Estimated by a model fitted to DFT

| Formula | Theory | Remark | Result |
|---|---|---|---|
| P63/mmc Ru(0001) on Fm-3m Cu(111) | surrogate r2SCAN+rVV10 | - | work of separation (WoS) 3.92 J/m² |
| hexagonal NiAs(10-10) on a cubic CoAl(110) substrate | surrogate r2SCAN+rVV10 | - | work of separation (WoS) 2.34 J/m² |
| Fm-3m Pt(100) on Pmn21 Cu2HgSiSe4(010) | surrogate r2SCAN+rVV10 | this method failed a lab check: work of separation | work of separation (WoS) 1.96 J/m² |
| Fm-3m NbN(100) on Fm-3m La(100) | surrogate r2SCAN+rVV10 | - | work of separation (WoS) 2.12 J/m² |
| Fm-3m Ni(100) on P6/mmm VB2(10-11) | surrogate r2SCAN+rVV10 | - | work of separation (WoS) 4.3 J/m² |
| Ce(111)–TiAl-terminated Ti3AlC(111) interface | surrogate r2SCAN+rVV10 | this method has passed no lab check, and failed one on pairs that react | interfacial cleavage energy 2.83 J/m² |
| fcc Cu(111) on a tetragonal NbRu(111) substrate | surrogate r2SCAN+rVV10 | - | work of separation (WoS) 3.81 J/m² |
| hexagonal Ti3Se4(11-20) on a trigonal Ge2As2Te5(0001) substrate | surrogate r2SCAN+rVV10 | this method failed a lab check: work of separation | work of separation (WoS) 0.19 J/m² |
| Fm-3m HoS(100) on Pm-3m ZrRu(111) | surrogate r2SCAN+rVV10 | - | work of separation (WoS) 2.55 J/m² |
| hexagonal Co(0001) on a B2 NdHg(111) substrate | surrogate r2SCAN+rVV10 | - | work of separation (WoS) 2.78 J/m² |
| tetragonal ZrAl3(101) on a rhombohedral RbHoS2(10-14) substrate | surrogate r2SCAN+rVV10 | this method failed a lab check: work of separation | work of separation (WoS) 1.05 J/m² |
| α-Ta(110) on a monoclinic Ga2Se3(010) substrate | surrogate r2SCAN+rVV10 | this method failed a lab check: work of separation | work of separation (WoS) 2.55 J/m² |
| face-centered cubic Pt(110) on an orthorhombic Cr3C2(001) substrate | surrogate r2SCAN+rVV10 | - | work of separation (WoS) 4.99 J/m² |
| tetragonal Pt2Si(100) on a cubic BaO(100) substrate | surrogate r2SCAN+rVV10 | this method failed a lab check: work of separation | work of separation (WoS) 0.94 J/m² |
| Al3Sc(111) on ZrC(110) (rock salt structure) | surrogate r2SCAN+rVV10 | this method has passed no lab check, and failed one on pairs that react | interfacial cleavage energy 3.76 J/m² |
| cubic PdCu3(110) on a SnSe(100) (Pnma) substrate | surrogate r2SCAN+rVV10 | this method failed a lab check: work of separation | work of separation (WoS) 1.61 J/m² |